# Learned estimates of DFT results for known or invented materials

Compound	Symmetry	Method	Result
Fe5 Ni1 Sr16	P-3m1, No. 164	ML-r²SCAN	localized surface plasmon resonance quality factor −ε1/ε2 at 633 nm 0.53
In1 La1 Si1 Zn2	P4/nmm, No. 129	ML-r²SCAN	dielectric loss factor ε″ at 633 nm wavelength 25.4